Estimated by a model fitted to DFT

Substitutional Nb on the Hf site as a nearest neighbour of one Mn atom in an interstitial position in HfSiO4 (I41/amd) was studied in ML-HSE06, where its binding energy (positive if they attract) (Fermi level at mid-gap) equals 0.85 eV.
Within ML-predicted HSE06, Cu_Si with a neighbouring V_Si in charge state -2 in Si (Fd-3m) (diamond-cubic) is found to have a long-range migration barrier of 1.33 eV.
The first-neighbour pair formed by a single As atom replacing N and substitutional C on the Al site in wurtzite AlN was studied in ML-predicted HSE06, where its pair binding energy (As_N(0) + C_Al(-3) → As_N–C_Al(-3)) equals 2.45 eV.
Within estimated HSE06, a complex of Na occupying one Hf site and the O vacancy at nearest-neighbour separation in polar orthorhombic HfO2 is found to have an association energy for Na_Hf(0) + v_O(+2) → Na_Hf–v_O(+2) of 1.15 eV.
Within ML-estimated HSE06, Ga on the Si sublattice in the first coordination shell of one In atom in place of a host C atom in 4H-SiC (P63mc) is found to have a binding energy at E_F = the conduction band's bottom of -0.77 eV.
A complex of Ga in place of one Mg atom and a Cl interstitial in MgO (Fm-3m) was studied in ML-estimated HSE06 (remark: shallow levels aren't counted), where its +2/+1 charge-state transition energy above the VBM equals 2.66 eV.
The Mn_In-Sc_In complex in bixbyite In2O3 (Ia-3) was studied in ML-HSE06 (remark: shallow levels aren't counted), where its transition level above valence band (+1/0) equals 1.5 eV.
Within surrogate r2SCAN, interstitial Fe diffusion in SiO2 (P3221) (α-quartz, charge +3) is found to have a diffusion barrier of 0.24 eV.
Within ML-HSE06, W at a Ga site next to interstitial N in β-Ga2O3 is found to have a binding energy (positive if they attract) (W_Ga(+1) + N_i(-1) → W_Ga–N_i(0)) of 1.18 eV.
Within estimated HSE06, C substituting for Ga as a nearest neighbour of As substituting for Ga in wurtzite GaN is found to have a defect-pair binding energy for As_Ga(+2) + C_Ga(+1) → As_Ga–C_Ga(+3) of -0.12 eV.
Within estimated r2SCAN, Te_Ni + V_Ni complex in NiSi2 (Fm-3m) (fluorite-type) is found to have a hopping barrier for long-range diffusion of 3.39 eV.
Within ML-estimated HSE06, a P_S substitution next to a Cu_i interstitial in molybdenite (MoS2) (P63/mmc) is found to have a binding energy with pair and constituents neutral of 2.01 eV.